| formula | symmetry | case | method | energy to exchange two nearby atoms [eV] |
|---|---|---|---|---|
| BaCu4P2 | P42/mnm | Ba–Cu exchange defect, charge: 0 | ML-r²SCAN | 4.87 |